Formula & Space group & Theory & Isotropic part of the surface stress tensor (positive for tension) [N/m] \\
\hline
Ho2MgSi2(011) slab & Immm & ML-r2SCAN & 0.80 \\
CaHfCuAs3(010) slab & P21/m & ML-r²SCAN+rVV10 & 0.42 \\
Ir5Te4(20-1) slab & C2/m & ML-r2SCAN & 1.44 \\
AsSSe3(001) slab & P21/m & ML-r²SCAN+rVV10 & 0.09 \\